ML estimates for possibly hypothetical materials (not simulated directly):

ML-DFT-r2SCAN run on a-HfO2 with a Li3Pd overlayer, with 4.5 O/nm² at the interface (remark: a learned potential made the glass; this method failed a lab check) finished: gate electrode EWF = 3.59 eV
ML-r2SCAN with HSE06 band edges run on B4CaO7 (Pmn2_1), missing oxygen atom, at the allowed chemical potentials that minimize its formation energy (remark: further charges may be stable) finished: ΔH_f (E_F = E_VBM + E_g/2) = 2.25 eV
ML-DFT-HSE06 run on Ag2O3Pb2 (P2_1/m) finished: estimated energy band gap = 2.05 eV
ML-DFT-r2SCAN run on (010)-oriented AsPZr surface (Pnma) finished: workfunction = 4.67 eV
ML-r2SCAN+rVV10 with HSE06 band edges run on Al (110) contact to ML WSSe (S side down) (remark: this method failed a lab check) finished: barrier height Φ_Bn = 0.31 eV
ML-DFT-HSE06 run on BaBi2CrKO12Tc3 (R3) finished: ion-clamped dielectric constant = 7.69
ML-r2SCAN+rVV10 run on amorphous Zn25Se75 (remark: a learned potential made the glass) finished: formation energy = -0.25 eV atom⁻¹
ML-r2SCAN+rVV10 run on P-6m2 MoP (10-10) deposited on Pm-3n Nb3Ge (100) (remark: this method failed a lab check) finished: interfacial work of separation = 4.00 J/m2
ML-DFT-r2SCAN run on ScSn2 (P6_222) finished: bulk modulus B = 70 GPa
ML-DFT-r2SCAN run on CaTiF6 (R-3), (11-20) surface, from the bulk band edges finished: ionization potential = 10.39 eV
ML-DFT-r2SCAN run on (HfO2)0.8(TiO2)0.14(SiO2)0.06 glass (remark: a learned potential made the glass) finished: total dielectric constant (electronic + ionic) = 18.9
ML-DFT-r2SCAN run on (10-10)-oriented As2O8Rb2Zr surface (P-3) finished: ionization potential = 6.32 eV
ML-r2SCAN+rVV10 run on Br6Cs4Sr (R-3c) finished: CBM effective mass = 0.38 m0
ML-DFT-r2SCAN run on AlB31N32 (P-43m) finished: formation energy = -1.27 eV atom⁻¹
ML-DFT-r2SCAN run on C2W (P6_3/mmc) finished: formation energy = 0.12 eV atom⁻¹
ML-DFT-r2SCAN run on Ca2CdZn2S5 (I-4m2) finished: shear modulus = 14.8 GPa